Surrogate-model predictions

| formula | method | remark | result |
|---|---|---|---|
| YNi₂(110) deposited on W₅Si₃(110) | ML-r²SCAN+rVV10 | - | work of separation per unit area 4.5 J m-2 |
| Pt(100) deposited on TaIr₃(111) | ML-r²SCAN+rVV10 | - | work of separation per unit area 5 J m-2 |
| Fm-3m NiSi2(110) on R-3c Cr2O3(10-11) | ML-r²SCAN+rVV10 | this method failed a lab check: work of separation | work of separation per unit area 1.6 J m-2 |
| LiC(101) deposited on BeTe(110) | ML-r²SCAN+rVV10 | - | work of separation per unit area 0.4 J m-2 |
| SbI₃(101̄1) deposited on La₂Sn₂O₇(100) | ML-r²SCAN+rVV10 | - | work of separation per unit area 0.6 J m-2 |
| BaCeO₃(001) deposited on CuGaO₂(011̄2) | ML-r²SCAN+rVV10 | - | work of separation per unit area 1.4 J m-2 |
| Sn(100) deposited on quartz-type GeO₂(0001) | ML-r²SCAN+rVV10 | this method failed a lab check: a work of adhesion's change between two substrates | interface separation energy 0.3 J m-2 |
| Sr₃SnO(100) deposited on LaH₂(111) | ML-r²SCAN+rVV10 | - | work of separation per unit area 1.3 J m-2 |
| Fd-3m LaNi2(110) on F-43m InAs(110) | ML-r²SCAN+rVV10 | this method failed a lab check: work of separation | work of separation per unit area 2.1 J m-2 |
| ScS(100) deposited on TaAs(103) | ML-r²SCAN+rVV10 | - | work of separation per unit area 1.3 J m-2 |
| YIr₂(111) deposited on Nb₂GaC(0001) | ML-r²SCAN+rVV10 | - | work of separation per unit area 4.4 J m-2 |
| I41/amd MoB(001) on Cmcm YGe(010) | ML-r²SCAN+rVV10 | - | work of separation per unit area 2.9 J m-2 |